Approximate values from a learned model for real and hypothetical materials (not calculations).

Compound; Space group; Method; Valence-band hole effective mass [mₑ]
cubic AgGa3Sb2Te2; P213, No. 198; ML-HSE06 + spin-orbit coupling; 0.302
hexagonal CaSr2(SO4)3; P63/m, No. 176; ML-r2SCAN; 9.6
orthorhombic Dy4As2S9; Pnma, No. 62; ML-r2SCAN; 1.53
hexagonal Ba3MgSb2O9; P63/mmc, No. 194; ML-r²SCAN+rVV10; 2.24
orthorhombic K3PaS4; Cmmm, No. 65; ML-r²SCAN+rVV10; 1.68
tetragonal K2Dy4ZnGeTe6Se4; I-42m, No. 121; ML-r²SCAN+rVV10; 0.56
triclinic C7H6O4F3Se2Cl; P1, No. 1; ML-r²SCAN+rVV10; 5.5
orthorhombic Cu2NiF8; Pbcn, No. 60; ML-r²SCAN+U; 8.4
orthorhombic Cu3VO6; Cmc21, No. 36; ML-r²SCAN+U; 5.8
rhombohedral BaNa2SeS; R-3, No. 148; ML-r2SCAN; 2.07
orthorhombic RbBi4Br5; Immm, No. 71; ML-r²SCAN+rVV10; 0.56
orthorhombic MgZnSnO4; Imma, No. 74; ML-r²SCAN+U; 2.30
orthorhombic cesium calcium hydride (CsCaH3); Pmn21, No. 31; ML-r2SCAN; 2.27
Cs2InCl4; P21/c; ML-r²SCAN+U; 8.9
tetragonal Ca4Te3O; P4/mmm, No. 123; ML-r²SCAN+rVV10; 0.60
orthorhombic SrYAuSe3; Cmcm, No. 63; ML-r²SCAN+rVV10; 0.67
orthorhombic C7H9Br4NTi; Aea2, No. 41; ML-r2SCAN; 4.6
NdVO4; P2/c; ML-r2SCAN; 2.38
LiCdNp2O8; Cmm2; ML-r²SCAN+U; 14.6
monoclinic LaAl3Te6; Cc, No. 9; ML-r²SCAN+rVV10; 1.06
H30WC25N6O10; P21; ML-r²SCAN+rVV10; 13.1
cubic CaDy2O4; Fd-3m, No. 227; ML-r²SCAN+rVV10; 2.34
cubic ordered Mg0.875Zn0.125Te; F-43m, No. 216; ML-r²SCAN+rVV10; 1.00
triclinic RbKBeBr4; P-1, No. 2; ML-r²SCAN+rVV10; 2.70
rhombohedral Zn16PdSn15O48; R3, No. 146; ML-r2SCAN; 6.8
triclinic SnZr3O8; P-1, No. 2; ML-r2SCAN; 3.3
monoclinic AgYO4; C2/c, No. 15; ML-r2SCAN; 2.48
Rb2LiSbF6; Fm-3m; ML-r2SCAN; 3.4
monoclinic Rb2NaHgF6; P21/c, No. 14; ML-r2SCAN; 12.7
trigonal MgZnNiF6; P-31c, No. 163; ML-r²SCAN+U; 15.1
cubic Pb31SnSe32; Pm-3m, No. 221; ML-r²SCAN+rVV10; 0.152
rhombohedral Ba3Ga(YO3)3; R-3, No. 148; ML-r2SCAN; 4.9